Values estimated by a neural network (not calculations)

ML-r2SCAN with HSE06 band edges gives InP(110) contacted by VPt3 (remark: this method failed a lab check) an electron barrier of 0.35 eV.